crystal & space group & functional & interband part of Im ε(ω) at a photon energy of 1 eV \\
\hline
tetragonal Sn$_{2}$RhPt$_{3}$Al$_{4}$ & P-4m2, tetragonal & ML-DFT (r2SCAN) & 31.7 \\
Ge6Ru2Al & C2/m & ML-DFT (r2SCAN) & 16.8 \\
Zr6TaGaPd6 & P-4m2 & ML-DFT (r2SCAN) & 43.1 \\
hexagonal YPt$_{5}$ & P6/mmm, hexagonal & ML-DFT (r2SCAN) & 44.7 \\
tetragonal Hf$_{3}$InAl$_{8}$ & P4/mmm, tetragonal & ML-DFT (r2SCAN) & 36.7 \\
La2Zn4Ga3 & Pmma & ML-DFT (r2SCAN) & 34.6 \\
Hf3TiAl3ZnIn8 & P4mm & ML-DFT (r2SCAN) & 32.2 \\
monoclinic Ca$_{4}$GeSn & C2/c, monoclinic & ML-DFT (r2SCAN) & 12.9 \\
tetragonal ScZrTe & P4/nmm, tetragonal & ML-DFT (r2SCAN) & 22.9 \\
Hf3InC2 & P63/mmc & ML-DFT (r2SCAN) & 21.3 \\
orthorhombic Zn$_{5}$CaGa$_{2}$ & Imm2, orthorhombic & ML-DFT (r2SCAN) & 30.8 \\
Sr4Ce4Lu5Si3O15 & I-4m2 & ML-DFT (r2SCAN) & 4.61 \\
orthorhombic Y$_{2}$Mg$_{6}$Zn$_{8}$Cu$_{3}$Ru & Ibam, orthorhombic & ML-DFT (r2SCAN) & 47.8 \\
hexagonal Y$_{2}$Ni$_{4}$Ag$_{3}$Bi$_{2}$As$_{3}$ & P-6m2, hexagonal & ML-DFT (r2SCAN) & 27.8 \\
cubic Sm$_{32}$AsPSe$_{15}$S$_{15}$ & Im-3m, cubic & ML-DFT (r2SCAN) & 11.6 \\
tetragonal SrZr$_{2}$In$_{2}$Ge$_{2}$Te$_{8}$ & P4/mmm, tetragonal & ML-r2SCAN+rVV10 & 11.3 \\
orthorhombic La$_{5}$In$_{2}$Ga & Pbam, orthorhombic & ML-DFT (r2SCAN) & 40.4 \\
tetragonal Y$_{2}$LaPt$_{3}$Sb$_{4}$ & P-4m2, tetragonal & ML-r2SCAN+rVV10 & 20.5 \\
monoclinic CuMn$_{3}$Te$_{8}$ & C2/m, monoclinic & ML-r2SCAN+rVV10 & 30.3 \\
tetragonal Y$_{2}$Au$_{3}$ZnSi$_{4}$ & P-4m2, tetragonal & ML-DFT (r2SCAN) & 26.9 \\
orthorhombic Ti$_{6}$HfS$_{2}$ & Cmme, orthorhombic & ML-DFT (r2SCAN) & 40.7 \\
tetragonal LaZr$_{2}$Bi & P4mm, tetragonal & ML-DFT (r2SCAN) & 32.6 \\
Zr2Zn3Rh4 & Imma & ML-DFT (r2SCAN) & 33.9 \\
triclinic Ti$_{5}$Ta$_{2}$Mo$_{4}$ & P-1, triclinic & ML-DFT (r2SCAN) & 49.2 \\
tetragonal Y$_{2}$AgAl & P4/mmm, tetragonal & ML-DFT (r2SCAN) & 24.4 \\
tetragonal ZrPdSb$_{2}$ & P4/nmm, tetragonal & ML-DFT (r2SCAN) & 37.7 \\
SrCaGa4 & P-6 & ML-DFT (r2SCAN) & 12.9 \\
tetragonal Ce$_{2}$NiO$_{2}$Te$_{2}$ & P-4m2, tetragonal & ML-DFT (r2SCAN) & 8.6 \\
cubic TiRhCuSn & F-43m, cubic & ML-DFT (r2SCAN) & 17.3 \\
C4MnSrW2 & Pmm2, #25 & ML-DFT (r2SCAN) & 15.9 \\
orthorhombic Li$_{2}$PdH$_{3}$ & Cmcm, orthorhombic & ML-DFT (r2SCAN) & 3.78 \\
monoclinic AlSn$_{2}$Rh$_{2}$Se & Cm, monoclinic & ML-DFT (r2SCAN) & 18.0 \\